Predictions of a model fitted to DFT for known or invented materials (not simulated directly).

We ran an ML model of a dielectric-dependent hybrid + spin-orbit coupling on LaGaxSc1−xO3 (x = 0.75)/CaZrO3, coherently strained to (001)-oriented NdScO3 (remark: this method failed a lab check) and found that its VBO (LaGa0.75Sc0.25O3 relative to CaZrO3) is 0.49 eV.

When β-Al1.25In0.25Ga0.5O3/β-Al1.25In0.5Ga0.25O3 on β-Al0.5Ga1.5O3(−201) is calculated with an ML model of a dielectric-dependent hybrid + spin-orbit coupling (remark: this method failed a lab check), the VBO (β-Al1.25In0.25Ga0.5O3 relative to β-Al1.25In0.5Ga0.25O3) is -0.25 eV.

When β-Al0.25In0.25Ga1.5O3/β-Al1.5In0.25Ga0.25O3, coherently strained to (−201)-oriented β-Al0.25Ga1.75O3 is calculated with an ML model of a dielectric-dependent hybrid + spin-orbit coupling (remark: this method failed a lab check), the VBO (β-Al0.25In0.25Ga1.5O3 relative to β-Al1.5In0.25Ga0.25O3) is 0.32 eV.

When YGaO3/LaGaO3 on SrHfO3(001) is calculated with an ML model of a dielectric-dependent hybrid + spin-orbit coupling (remark: this method failed a lab check), the VBO (YGaO3 relative to LaGaO3) is -0.04 eV.

We ran an ML model of a dielectric-dependent hybrid + spin-orbit coupling on LaScO3/KTaO3, coherently strained to (001)-oriented BaTiO3 (remark: this method failed a lab check) and found that its VBO (LaScO3 relative to KTaO3) is 0.09 eV.

When K0.5Ag0.5Ta0.5Nb0.5O3/SrSnO3, coherently strained to (001)-oriented KSbO3 is calculated with an ML model of a dielectric-dependent hybrid + spin-orbit coupling (remark: this method failed a lab check), the VBO (K0.5Ag0.5Ta0.5Nb0.5O3 relative to SrSnO3) is 0.94 eV.

When SrHfO3/BiLuO3, coherently strained to (001)-oriented LaYO3 is calculated with an ML model of a dielectric-dependent hybrid + spin-orbit coupling (remark: this method failed a lab check), the VBO (SrHfO3 relative to BiLuO3) is -1.21 eV.

We ran an ML model of a dielectric-dependent hybrid + spin-orbit coupling on K0.5Ag0.5NbO3/KNbO3 on NaSbO3(001) (remark: this method failed a lab check) and found that its VBO (K0.5Ag0.5NbO3 relative to KNbO3) is 0.67 eV.

When BaZr0.75Ti0.25O3/SrZrO3 on SrSnO3(001) is calculated with an ML model of a dielectric-dependent hybrid + spin-orbit coupling (remark: this method failed a lab check), the VBO (BaZr0.75Ti0.25O3 relative to SrZrO3) is 0.30 eV.

We ran an ML model of a dielectric-dependent hybrid + spin-orbit coupling on PbSnO3/SrTiO3, coherently strained to (001)-oriented SrSnO3 (remark: this method failed a lab check) and found that its VBO (PbSnO3 relative to SrTiO3) is 0.24 eV.

When Sr0.5Ca0.5Hf0.25Sn0.75O3/LaScO3, coherently strained to (001)-oriented K0.5Ag0.5TaO3 is calculated with an ML model of a dielectric-dependent hybrid + spin-orbit coupling (remark: this method failed a lab check), the VBO (Sr0.5Ca0.5Hf0.25Sn0.75O3 relative to LaScO3) is -0.81 eV.

When BaxCa1−xSnO3 (x = 0.5)/SrHfO3, coherently strained to (001)-oriented NaTaO3 is calculated with an ML model of a dielectric-dependent hybrid + spin-orbit coupling (remark: this method failed a lab check), the VBO (Ba0.5Ca0.5SnO3 relative to SrHfO3) is -0.36 eV.

When KxAg1−xNbO3 (x = 0.5)/Ba0.5Sr0.5Sn0.25Ti0.75O3, coherently strained to (001)-oriented SrTiO3 is calculated with an ML model of a dielectric-dependent hybrid + spin-orbit coupling (remark: this method failed a lab check), the VBO (K0.5Ag0.5NbO3 relative to Ba0.5Sr0.5Sn0.25Ti0.75O3) is 0.47 eV.

When SrHfxTi1−xO3 (x = 0.5)/LaAlO3, coherently strained to (001)-oriented AcAlO3 is calculated with an ML model of a dielectric-dependent hybrid + spin-orbit coupling (remark: this method failed a lab check), the VBO (SrHf0.5Ti0.5O3 relative to LaAlO3) is -0.07 eV.

We ran an ML model of a dielectric-dependent hybrid + spin-orbit coupling on β-In0.25Ga1.75O3/β-AlIn0.25Ga0.75O3 on β-Al0.5Ga1.5O3(010) (remark: this method failed a lab check) and found that its VBO (β-In0.25Ga1.75O3 relative to β-AlIn0.25Ga0.75O3) is 0.06 eV.

We ran an ML model of a dielectric-dependent hybrid + spin-orbit coupling on K0.5Ag0.5Ta0.75Nb0.25O3/AgTa0.5Sb0.5O3 on SrTiO3(001) (remark: this method failed a lab check) and found that its VBO (K0.5Ag0.5Ta0.75Nb0.25O3 relative to AgTa0.5Sb0.5O3) is 0.02 eV.

We ran an ML model of a dielectric-dependent hybrid + spin-orbit coupling on NaSbO3/SrZrxHf1−xO3 (x = 0.5), coherently strained to (001)-oriented La0.5Bi0.5Al0.25In0.75O3 (remark: this method failed a lab check) and found that its VBO (NaSbO3 relative to SrZr0.5Hf0.5O3) is -0.16 eV.

When AgNbO3/BiGaxSc1−xO3 (x = 0.25), coherently strained to (001)-oriented PbTiO3 is calculated with an ML model of a dielectric-dependent hybrid + spin-orbit coupling (remark: this method failed a lab check), the VBO (AgNbO3 relative to BiGa0.25Sc0.75O3) is -0.08 eV.

We ran an ML model of a dielectric-dependent hybrid + spin-orbit coupling on PbTiO3/Y0.5Bi0.5ScO3 on La0.5Y0.5ScO3(001) (remark: this method failed a lab check) and found that its VBO (PbTiO3 relative to Y0.5Bi0.5ScO3) is 0.22 eV.

When KTaxNb1−xO3 (x = 0.5)/SrxPb1−xTiO3 (x = 0.5), coherently strained to (001)-oriented KSbO3 is calculated with an ML model of a dielectric-dependent hybrid + spin-orbit coupling (remark: this method failed a lab check), the VBO (KTa0.5Nb0.5O3 relative to Sr0.5Pb0.5TiO3) is -1.02 eV.

We ran an ML model of a dielectric-dependent hybrid + spin-orbit coupling on KSbO3/NaNbO3, coherently strained to (001)-oriented LaGaO3 (remark: this method failed a lab check) and found that its VBO (KSbO3 relative to NaNbO3) is -0.29 eV.

We ran an ML model of a dielectric-dependent hybrid + spin-orbit coupling on SrGeO3/KTaxNb1−xO3 (x = 0.75), coherently strained to (001)-oriented SrTiO3 (remark: this method failed a lab check) and found that its VBO (SrGeO3 relative to KTa0.75Nb0.25O3) is 0.37 eV.

We ran an ML model of a dielectric-dependent hybrid + spin-orbit coupling on LaScO3/YxBi1−xGaO3 (x = 0.5), coherently strained to (001)-oriented BaTiO3 (remark: this method failed a lab check) and found that its VBO (LaScO3 relative to Y0.5Bi0.5GaO3) is -0.88 eV.

When PbZrO3/KTaxSb1−xO3 (x = 0.75), coherently strained to (001)-oriented PrScO3 is calculated with an ML model of a dielectric-dependent hybrid + spin-orbit coupling (remark: this method failed a lab check), the VBO (PbZrO3 relative to KTa0.75Sb0.25O3) is 1.11 eV.

We ran an ML model of a dielectric-dependent hybrid + spin-orbit coupling on SrZrxSn1−xO3 (x = 0.5)/CaSnO3, coherently strained to (001)-oriented BiAl0.25Sc0.75O3 (remark: this method failed a lab check) and found that its VBO (SrZr0.5Sn0.5O3 relative to CaSnO3) is 0.10 eV.

We ran an ML model of a dielectric-dependent hybrid + spin-orbit coupling on SrHfO3/SrZrxSn1−xO3 (x = 0.25), coherently strained to (001)-oriented PbZrO3 (remark: this method failed a lab check) and found that its VBO (SrHfO3 relative to SrZr0.25Sn0.75O3) is 0.07 eV.

When BaSnxTi1−xO3 (x = 0.25)/BiAlxY1−xO3 (x = 0.5), coherently strained to (001)-oriented PrScO3 is calculated with an ML model of a dielectric-dependent hybrid + spin-orbit coupling (remark: this method failed a lab check), the VBO (BaSn0.25Ti0.75O3 relative to BiAl0.5Y0.5O3) is -0.63 eV.

When β-Al1.5Sc0.5O3/β-Al1.5Ga0.5O3 on β-Al0.25Ga1.75O3(001) is calculated with an ML model of a dielectric-dependent hybrid + spin-orbit coupling (remark: this method failed a lab check), the VBO (β-Al1.5Sc0.5O3 relative to β-Al1.5Ga0.5O3) is 0.03 eV.

We ran an ML model of a dielectric-dependent hybrid + spin-orbit coupling on β-Al0.5In0.25Ga1.25O3/β-Al1.25Ga0.75O3 on β-AlGaO3(010) (remark: this method failed a lab check) and found that its VBO (β-Al0.5In0.25Ga1.25O3 relative to β-Al1.25Ga0.75O3) is 0.23 eV.

When PbTiO3/NaNb0.75Sb0.25O3 on Ba0.5Sr0.5TiO3(001) is calculated with an ML model of a dielectric-dependent hybrid + spin-orbit coupling (remark: this method failed a lab check), the VBO (PbTiO3 relative to NaNb0.75Sb0.25O3) is 1.31 eV.

We ran an ML model of a dielectric-dependent hybrid + spin-orbit coupling on β-Al1.25In0.25Ga0.5O3/β-Al1.5In0.25Ga0.25O3, coherently strained to (001)-oriented β-Al1.25In0.5Ga0.25O3 (remark: this method failed a lab check) and found that its VBO (β-Al1.25In0.25Ga0.5O3 relative to β-Al1.5In0.25Ga0.25O3) is 0.09 eV.

When La0.5Bi0.5GaO3/K0.5Na0.5NbO3 on LaScO3(001) is calculated with an ML model of a dielectric-dependent hybrid + spin-orbit coupling (remark: this method failed a lab check), the VBO (La0.5Bi0.5GaO3 relative to K0.5Na0.5NbO3) is 0.31 eV.